Output of a DFT surrogate for real and hypothetical materials (not first-principles results)

PdCu contact on 4H-SiC (0001); ML-r²SCAN; interfacial energy: 0.86 J/m²